formula; theory; remark; hole barrier from the first layer into the second layer [eV]
In0.25Ga0.75As0.375P0.625/AlAs0.0625P0.9375 on GaP(110); ML-HSE06 + SOC; this method failed a lab check; 1.0
In0.375Ga0.625As0.875Sb0.125/Al0.375Ga0.625Sb on In0.25Al0.75As0.5Sb0.5(001); ML-HSE06 + SOC; this method failed a lab check; -0.3
Al₀.₅₆₂₅Ga₀.₄₃₇₅As₀.₃₁₂₅P₀.₆₈₇₅–AlₓGa₁₋ₓAs (x = 0.0625) heterointerface on a (001) GaAs substrate; ML-HSE06 + SOC; this method failed a lab check; -0.5
In0.875Ga0.125As/AlAs0.6875P0.3125 on GaAs(110); ML-HSE06 + SOC; this method failed a lab check; 1.0
InₓAl₁₋ₓP (x = 0.375)–InₓGa₁₋ₓP (x = 0.4375) heterointerface on a (001) GaAs substrate; ML-HSE06 + SOC; this method failed a lab check; -0.3
MgS–AlP heterointerface on a (001) Al₀.₆₈₇₅Ga₀.₃₁₂₅Sb substrate; ML-HSE06 + SOC; this method failed a lab check; -1.7
ZnₓCd₁₋ₓSe (x = 0.5625)–MgSe₁₋ₓTeₓ (x = 0.25) heterointerface on a (001) AlP substrate; ML-HSE06 + SOC; this method failed a lab check; 0.1
GaAs₁₋ₓSbₓ (x = 0.625)–In₀.₄₃₇₅Al₀.₅₆₂₅As₀.₇₅Sb₀.₂₅ heterointerface on a (001) InP substrate; ML-HSE06 + SOC; this method failed a lab check; 0.5